| crystal | method | remark | effective metal work function [eV] |
|---|---|---|---|
| HfO2 with a crystalline Mo3NbN4 overlayer, with 4.5 O/nm² at the interface | ML-r2SCAN | a learned potential made the glass; this method failed a lab check | 4.95 |
| SiO2 with a Pd3Al overlayer | ML-r2SCAN | a learned potential made the glass; this method failed a lab check | 4.51 |